Estimates for ideal, clean interfaces

1. Pm-3m YMg(100)/Pm-3n V3Sb(100) junction: ML-predicted r2SCAN+rVV10 interface separation energy 2.72 J m-2
2. I4/mcm titanium diantimonide (101)/P6/mmm LaZn5(10-10) junction: ML-predicted r2SCAN+rVV10 interface separation energy 2.12 J m-2